CuBr(110) (F-43m)/RuO2(110) (P42/mnm) stack by ML-r2SCAN+rVV10 (remark: this method failed a lab check) → work of separation W_sep 0.9 J/m²
PdSi64 (space group P-43m, no. 215), Fe interstitial defect (Fe_i) by an ML model of the study of a defect (r2SCAN, against HSE06's band edges) (remark: further charges may be stable) → mid-gap defect formation energy in the most favourable chemical-potential limit 2.2 eV
Y9Sc3As4S12 (space group P21/m, no. 11), T/K = 300 by ML-r2SCAN+rVV10 → isotopically pure lattice thermal conductivity 4 W/m·K
Tb6GaGe4Pd3 (space group Ama2, no. 40) by ML-r2SCAN → intrinsic resistivity at 300 K 91 micro-ohm cm
Ga4SnO8 (space group P1) by ML-r2SCAN+rVV10 → bulk elastic modulus 158 GPa
SrTiRuO6 (space group P2, no. 3) by ML-HSE06 → estimated energy gap 1.5 eV
InAlAs2 with a Ti0.8Sc0.2O1.9 overlayer by ML-r2SCAN with hybrid band edges (remark: a learned potential made the glass; this method failed a lab check) → conduction band offset of the insulator with respect to the semiconductor 0.5 eV
Rb3Li4Ce3Ag2F18 (space group R-3, no. 148) by ML-r2SCAN → hole eff. mass 48 m_e
InAs/InxGa1−xSb (x = 0.25) interface on GaP(001) by ML-HSE06 with spin–orbit coupling (remark: this method failed a lab check) → conduction band offset of the second layer with respect to the first layer 0.4 eV
V5InSb2 (space group I4/mcm, no. 140) by ML-r2SCAN, quasi-harmonic to first order → r²SCAN orientation-averaged coefficient of linear thermal expansion at room temperature 12 10⁻⁶/K
Ca9Hf2Fe3O16 (space group Fm-3m, no. 225) by ML-r2SCAN → electron band mass 1.5 m_e
ThIr2CdAu2 (space group P-4m2, no. 115) by ML-r2SCAN+rVV10 → estimated energy gap 0.0 eV
GaAs/In0.4375Al0.5Ga0.0625P interface on In0.0625Ga0.9375As(001) by ML-HSE06 with spin–orbit coupling (remark: this method failed a lab check) → conduction band offset of the second layer with respect to the first layer 0.1 eV
Ba2PbGeS6 (space group I41/a, no. 88) by ML-r2SCAN → ΔEf -1.2 eV per atom
Li2ZrS3 (space group C2/m, no. 12) by ML-r2SCAN → average lattice thermal conductivity κL at room temperature without isotope scattering (Boltzmann transport equation, r2SCAN) 2.0 W/m·K
ML MoS2 with a Ti0.8P0.2O2.1 overlayer by ML-r2SCAN with hybrid band edges (remark: a learned potential made the glass; this method failed a lab check) → conduction band offset of the insulator with respect to the semiconductor 0.6 eV
Li2CaCdCl6 (space group Imma, no. 74) by ML-r2SCAN → average lattice thermal conductivity κL at room temperature without isotope scattering (Boltzmann transport equation, r2SCAN) 1.2 W/m·K
TiNi6 (space group Cmmm, no. 65) by ML-r2SCAN → estimated energy gap 0.0 eV
InSe3 (space group P-421m, no. 113), Cl substituting for Se (ClSe) by ML-HSE06 (remark: further charges may be stable) → ε(0/-) − Ev 1.1 eV
Al3Sn–HfO2 interface, interfacial oxygen 7 nm⁻² by ML-r2SCAN (remark: a learned potential made the glass) → work of separation W_sep without relaxation 3.6 J/m²
Ho3Se4I (space group P1) by ML-r2SCAN+rVV10 → ΔEf -2.1 eV per atom
a-Hf-Ga-O (cation ratio Hf:Ga = 73:27) by ML-r2SCAN+rVV10 (remark: a learned potential made the glass) → formation energy relative to the pure elements -3.3 eV per atom
amorphous Si62Al23Ta15 oxynitride with 40% N by ML-r2SCAN (remark: a learned potential made the glass) → estimated Eg (with band tails) 2.6 eV
ScMoO4Cl (space group C2/m, no. 12) by ML-r2SCAN → hole eff. mass 2.7 m_e